Formula; Theory; E_c − E_F at the interface [eV]
interface between K(110) and MgAl₂O₄(001); ML-r2SCAN+rVV10 with HSE06 band edges; 1.53